Output of a DFT surrogate for materials that may not exist (not simulated directly).

| crystal | space group | case | theory | remark | result |
|---|---|---|---|---|---|
| Bi₄VGa | No. 216 | - | ML-DFT-r2SCAN | - | bulk elastic modulus 49 GPa |
| Ti₃MoGe₂(112̄3) surface | No. 187 | - | ML-DFT-r2SCAN | - | work function φ 4.1 eV |
| HfPtGe | No. 216 | - | ML-DFT-HSE06 | - | predicted E_g 1.6 eV |
| non-crystalline Ti₁₈Zr₈.₇La₈O₆₅.₃ | - | - | ML-r2SCAN+rVV10 | a learned potential made the glass | density ρ 5.0 g/cc |
| Ba₃Sr₉Mg₄Se₁₆ | No. 121 | - | ML-DFT-r2SCAN | - | predicted E_g 2.7 eV |
| CdSiO3 | Pmma | - | ML-DFT-r2SCAN | - | electron band mass 0.4 m0 |
| La₅GaSe₄ | No. 87 | neutral selenium vacancy defect (Vac_Se), Se-rich | ML-r2SCAN+rVV10 | - | formation enthalpy 5.2 eV |
| FrCoNiF₆ | No. 149 | - | ML-DFT-r2SCAN | - | predicted E_g 1.8 eV |
| 1L-PtSe₂ supported on PdBi₂ | - | - | ML-r2SCAN+rVV10 with HSE06 band edges | this method failed a lab check | φ_Bn 0.6 eV |
| DyCaSi₂ | No. 63 | - | ML-DFT-r2SCAN | - | ω_p 2.8 eV |
| TiAsRb | No. 71 | neutral titanium vacancy defect (Vac_Ti), Ti-rich | ML-DFT-r2SCAN | - | formation enthalpy 1.7 eV |
| Cmcm HfSi₂(010)/Fd3̄m C(110) | - | - | ML-r2SCAN+rVV10 with HSE06 band edges | this method failed a lab check | φ_Bn 4.4 eV |
| NaCuZrSeS₂ | No. 63 | - | ML-HSE06 with spin-orbit coupling where it matters, averaged at 300 K | - | average hole effective mass (HSE06) 0.5 m0 |
| Sr₂CaSi₂O₇(100) surface | No. 113 | - | ML-DFT-r2SCAN | - | γ_surf 1.2 J/m^2 |
| amorphous Si68La32 oxynitride with 43% N | - | - | ML-r2SCAN+rVV10 | a learned potential made the glass | tensile modulus 109 GPa |
| FeIn3 | P42/mnm | neutral In vacancy, In-rich | ML-DFT-r2SCAN | - | formation enthalpy 1.4 eV |
| P4₂/mnm MnO₂(101) on top of F4̄3m ScPtSb(110) | - | - | ML-r2SCAN+rVV10 | this method failed a lab check | work of separation 2.4 J/m^2 |
| CuAl₃Te₅ | No. 1 | - | ML-HSE06+D3 | - | predicted E_g 2.2 eV |
| non-crystalline silicon-nitrogen-oxygen (86 at.% Si, 8 at.% N and 6 at.% O, 2.220 g/cm3) | - | - | ML-DFT-r2SCAN | a learned potential made the glass | ε_s 15 |
| Rb₂Cu₂TeS | No. 71 | - | ML-DFT-HSE06 | - | predicted E_g 2.2 eV |
| LiCaGe2 | Pnma | - | ML-DFT-r2SCAN | without LO-TO splitting | highest phonon wavenumber at q = 0 (without LO–TO splitting) 366 cm^-1 |
| NbN on a Si(111) substrate, with interfacial Y | - | - | ML-r2SCAN with HSE06 band edges | this method failed a lab check | φ_Bn 0.4 eV |
| non-crystalline Zn₂₈.₇Mg₁₅.₈B₄.₉O₄₈.₁N₂.₅ | - | - | ML-DFT-r2SCAN | a learned potential made the glass | ε_s 11 |
| ScNiSi₂ | No. 63 | Si_Ni + Ni_Si antisite pair, charge: 0 | ML-DFT-r2SCAN | - | formation energy of a pair of neighbouring anti-site defects 1.5 eV |